crystal	space group	system	functional	remark	result
non-crystalline Hf0.74B0.12Ge0.07Zr0.07Ox	-	-	ML-r2SCAN+rVV10	a learned potential made the glass	energy of formation ΔEf -3.46 eV atom⁻¹
In2 S5 Si1	Pnnm, no. 58	-	ML-HSE06	-	estimated energy band gap 2.55 eV
AgNbO3/Ba0.5Pb0.5Hf0.25Ti0.75O3 heterojunction on a (001) SrTiO3 substrate	-	-	an ML model of a dielectric-dependent hybrid + SOC	this method failed a lab check	valence band lineup (AgNbO3 measured from Ba0.5Pb0.5Hf0.25Ti0.75O3) 0.02 eV
non-crystalline Se0.77Sb0.13Te0.1	-	-	ML-r2SCAN+D3	a learned potential made the glass	per-atom formation energy 0.03 eV atom⁻¹
Al8 Au11 Cu6 Pd15	R-3m, no. 166	-	ML-r²SCAN	-	plasma frequency 5.08 eV
Pt(001)/TaN-terminated TaN(11−21) (ε-TaN type)	-	-	ML-r2SCAN+rVV10	this method failed a lab check	W_sep 4.12 J/m2
CdS(0001)–ZrGa interface	-	-	ML-r2SCAN with HSE06 band edges	this method failed a lab check	n-type barrier height -0.34 eV
Ni2 S3 Y1(010) slab	Cc, no. 9	-	ML-r²SCAN	-	γ_surf 0.69 J/m2
Ag9 Cu3 F20 Pt3 Se2	P21/c, no. 14	-	ML-r²SCAN	-	effective mass of electrons 1.60 m₀
C2 Ga1 Mo2 Ta1	P2/m, no. 10	C–Ta exchange defect, charge: 0	ML-r²SCAN	-	formation energy of a close antisite pair 8.70 eV
Ag1 Al3 As2 Te2	P-4m2, no. 115	H_{i} center, optimal growth conditions for forming the defect	ML-r2SCAN+rVV10 with HSE06 band edges	further charges may be stable	defect formation enthalpy with the Fermi energy at midgap 1.34 eV
Al4 Mg1 P4 Se1	R3m, no. 160	V_{Mg} center	ML-r2SCAN with HSE06 band edges	further charges may be stable	ε(0/-) − Ev 0.78 eV
F7 Nb1 Sc1	Imma, no. 74	-	ML-r2SCAN+rVV10	-	mh* 13.9 m₀
InAlP2(110)–Cr3Ge interface	-	-	ML-r²SCAN	-	specific interface energy γi 1.65 J/m2
SrS(100) on top of InSb(110)	-	-	ML-r2SCAN+rVV10 with HSE06 band edges	-	valence band lineup (SrS measured from InSb) -1.62 eV
O7 Ra3 Ti2	P21/c, no. 14	Nb_{Ti} center	ML-DD-RSH-CAM	further charges may be stable	ε(+/0) − Ev 4.94 eV